All results below come from a machine-learned surrogate that estimates what the named method would give; none is a calculation or measurement. Some random noise has been added.

The ML-r2SCAN+rVV10 number for the relaxed adhesion energy (work per area to split the interface, minimized over which surface keeps the impurity) of Ba(110) on MgSiN2(100) (β-NaFeO2 structure) with P at 2.17 monolayer coverage trapped beneath the film (remark: this method failed its lab check) is 1.32 J/m2.
Within the ML-DFT-r2SCAN approximation, the best-site segregation energy (interface minus semiconductor interior) for the TaC (rock salt)/Si(001) heterointerface hosting a single vanadium interstitial (remark: an idealized interface) takes the value -2.25 eV.
Method: ML-DFT-HSE06; property: pairing energy (neutral defects, energy released on pairing); structure: the Se–Mg complex (SeSi–MgSi) in Si; value: 2.8 eV.
The short answer is that the ML-DFT-HSE06 full dissociation energy (cost of separating the cluster into a vacancy and individual dopants, all neutral) for the Se2C2V complex in diamond-cubic Ge is 5.0 eV.
